Approximate values from a learned model for real and hypothetical materials (not calculations)

Sr$_{2}$CdF$_{6}$ [Immm, orthorhombic] / ML-r²SCAN (remark: without LO-TO splitting) / highest-frequency Γ mode without LO–TO splitting: 361 1/cm
ZrNF (zirconium nitride fluoride) [P2$_{1}$/c, monoclinic] / ML-r²SCAN (remark: without LO-TO splitting) / highest-frequency Γ mode without LO–TO splitting: 778 1/cm